Estimated by a model fitted to DFT

Crystal	Symmetry	System	Functional	Result
hexagonal La2O3	-	interstitial As with charge +1	ML-r2SCAN	migration barrier 1.1 eV
ZnS	F-43m	N migration by the vacancy mechanism, zinc-blende, on S's site, paired with a vacancy of S, charge -1	ML-predicted r2SCAN	migration barrier 2.61 eV
InP	-	Mo_In with a neighbouring V_In in the 0 charge state, zinc-blende	ML-HSE06	activation energy for migration 2.11 eV
In2O3	-	+1 state of the Co interstitial, bixbyite	ML-estimated HSE06	migration energy 0.84 eV
germanium	-	Mn_int^+1	surrogate HSE06	migration enthalpy 0.41 eV
TaC	-	Ca substituting C and migrating via a C vacancy, rock-salt	ML-predicted r2SCAN	hopping barrier for long-range diffusion 3.87 eV
Si	-	substitutional Sc on the Si sublattice diffusing with a Si vacancy in the -2 charge state, diamond-cubic	ML-estimated r2SCAN	migration barrier 2.06 eV
zinc-blende ZnTe	-	Si in interstitial configuration with charge -2	ML-predicted r2SCAN	migration barrier 0.73 eV